These notes report only estimates from a machine-learned model of what the named methods would give, not calculations or measurements. Some random noise has been added.

The entry for the Au_i–S_Ge center in zinc-blende SiGe (No. 216, ordered alloy) records the surrogate HSE06 complex binding energy (neutral pair from neutral constituents, energy released on pairing) as 1.9 eV.
At the surrogate HSE06 level, the pair binding energy (positive if bound) for neutral defects for a complex of a tantalum interstitial defect and oxygen on a lattice site in diamond-cubic germanium (Fd-3m, No. 227) is 3.1 eV.
For the interstitial-to-cluster binding energy of Ge (germanium) containing one Hf atom in an interstitial position attached to the Bi2V cluster (remark: all defects neutral), surrogate HSE06 yields 1.95 eV.
Density functional theory with surrogate HSE06 puts the binding energy Eb (neutral pair from neutral constituents, energy released on pairing) for the La_{Ge}–Cr_{i} complex in zinc blende SiGe (F-43m, cubic, ordered mixed crystal) at 2.58 eV.
Note on the AsInV complex in Ge: total binding energy (energy released on assembling the neutral cluster from isolated neutral defects) with surrogate HSE06 is about 2.64 eV.
The predicted pair binding energy (> 0 is attractive) for neutral defects for the Ca-Fe pair (Ca_Si–Fe_Si) in zinc-blende Si0.5Ge0.5 (long-range-ordered alloy), using surrogate HSE06, is about 0.4 eV.
Surrogate HSE06 predicts the binding energy E$_{b}$ for neutral pair from neutral constituents (positive means attraction) for the complex formed by interstitial O and Y at a substitutional site in diamond-cubic Ge to be 1.89 eV.
The surrogate HSE06 binding energy (positive if they attract) (between neutral defects) for La on Si's site next to Li on Si's site in zinc-blende SiGe (F-43m, an ordered alloy) is 1.70 eV.
This section concerns a cluster of four B substituted next to a vacancy in diamond-cubic Ge (Fd-3m) with an extra Nb atom between lattice sites attached (remark: all defects neutral), whose interstitial-to-cluster binding energy in surrogate HSE06 is 4.84 eV.
What does surrogate HSE06 give for the binding energy for neutral defects (energy released on pairing) of a defect pair of Ru on the Ge site and As on the Si site in zincblende SiGe (an ordered alloy)? 1.46 eV.
The predicted binding energy (positive if they attract) (between neutral defects) for the hydrogen-tungsten pair (H_i–W_i) in diamond-cubic germanium, using surrogate HSE06, is about 1.70 eV.
In surrogate HSE06, the binding energy (positive if they attract) (between neutral defects) associated with the Cu_{Si}-Ca_{Si} complex in Si-I is about 2.4 eV.
Surrogate HSE06 incremental binding energy (separate cluster and interstitial minus the combined complex, all neutral) for an interstitial O atom added to a cluster of two In substituted next to a vacancy in diamond cubic Si: about 1.97 eV.
Our surrogate HSE06 estimate of the binding energy of the added interstitial for an extra Ni atom between lattice sites attached to a cluster of two Se substituted next to a vacancy in diamond-cubic Ge (Fd-3m) (remark: all defects neutral) is about 2.4 eV.
